Estimated by a model fitted to DFT

Migration of interstitial C in Al2O3 [C2/m] (θ-phase, charge 0) was studied in ML-predicted HSE06, where its hopping barrier for long-range diffusion equals 1.6 eV.